Task: estimate the ML-HSE06 result for NaAuSb2 (No. 19).
Answer: predicted bandgap 0.59 eV

Q: What does ML-r²SCAN give for crystalline IrZn on amorphous HfO2 (remark: a learned potential made the glass; this method failed a lab check)?
A: The effective workfunction Φ_eff is 4.61 eV.

Q: What does ML-r²SCAN give for Y9Fe3Cu2B2 (P-3m1)?
A: The plasma frequency ωp is 1.67 eV.

Task: estimate the ML-r²SCAN result for a dilute Ge solute in Ag (P63/mmc).
Answer: enthalpy of solution from the pure element 0.40 eV

Q: What does ML-r²SCAN+rVV10 give for the (001) surface of Ba3(PS4)(PO4) (P-1)?
A: The valence band maximum below the vacuum level is 5.41 eV.

Task: estimate the ML-r²SCAN result for a largely disordered WPb/Al2O3 stack (remark: a learned potential made the glass; this method failed a lab check).
Answer: effective workfunction Φ_eff 4.11 eV

Task: estimate the ML-rev-vdW-DF2 result for BiAlTe2 (No. 166).
Answer: predicted bandgap 0.00 eV

Task: estimate the ML-r²SCAN result for Pb in the Pt matrix (T = 800 K).
Answer: free energy of grain boundary segregation -0.55 eV